These calculated values have been blurred a little, so none is exact.

According to approximate hybrid DFT (HSE06), the migration barrier in all three dimensions for the N–vacancy pair moving on the C sublattice in 3C-SiC (F-43m, q = +2, unpaired electrons: 1) equals 4.34 eV.
The approximate DFT (r2SCAN) prediction for the migration barrier in all three dimensions of the P–vacancy pair moving on the Si sublattice in 3C-SiC (F-43m, q = 0, unpaired electrons: 1) is 4.14 eV.
Question: For the Zn–vacancy pair moving on the Mg sublattice in MgO (q = -2) (remark: 1 of the search's elastic bands or relaxations gave no result, which could hide a lower path), what is the migration barrier in all three dimensions in approximate DFT (r2SCAN)? Answer: 2.1 eV.
The short answer is that the approximate DFT (r2SCAN) migration energy along [0 1 0] for Ge interstitial migration in ordered crystalline ZnGaInO4 (P2/m, q = +4) (remark: In r2SCAN a form with the displaced host atom further from the guest, or the host further rearranged, lies up to 0.9 eV below the lowest compact form) is about 1.4 eV.
This section concerns Cl migration by the vacancy mechanism in Al2O3 (R-3c, corundum, on O's site, paired with a vacancy of O, charge +3), whose migration barrier in all three dimensions in approximate hybrid DFT (HSE06) is about 2.48 eV.
In this work, the migration barrier in all three dimensions for the In–vacancy pair moving on the Au sublattice in Au at the approximate DFT (r2SCAN) level is about 0.77 eV.
For the S–vacancy pair moving on the O sublattice in β-Ga2O3 (C2/m, q = 0), the approximate hybrid DFT (HSE06) migration energy along [0 1 0] is about 3.45 eV.
With approximate hybrid DFT (HSE06), the migration barrier in all three dimensions for Fe migration by the interstitial mechanism in C (Fd-3m, diamond-cubic, charge +1, unpaired electrons: 1) is 1.56 eV.
Within approximate hybrid DFT (HSE06), the (0 0 1) in-plane migration barrier for K interstitial migration in bulk 2H-MoS2 (P63/mmc, q = +1) (remark: r2SCAN's barrier changed by -0.35 eV from the smaller supercell to the larger, so it may not be converged in the cell's size) comes to about 1.28 eV.
Method: approximate hybrid DFT (HSE06); property: migration barrier in all three dimensions; structure: Ca interstitial migration in zinc-blende ZnS (F-43m, q = +2); value: 0.7 eV.
The short answer is that the approximate hybrid DFT (HSE06) migration barrier in all three dimensions for Ca migration by the interstitial mechanism in GaP (F-43m, zinc-blende, charge +2) is 1.6 eV.
If you need the migration energy along [0 0 1] for Sn interstitial migration in β-Ga2O3 (C2/m, q = +4) (remark: r2SCAN's barrier changed by +0.36 eV from the smaller supercell to the larger, so it may not be converged in the cell's size; In r2SCAN a form with the displaced host atom further from the guest, or the host further rearranged, lies up to 0.5 eV below the lowest compact form), approximate hybrid DFT (HSE06) gives 0.74 eV.
For Cl interstitial migration in β-Ga2O3 (C2/m, q = +1), the approximate DFT (r2SCAN) migration energy along [0 1 0] is about 0.61 eV.
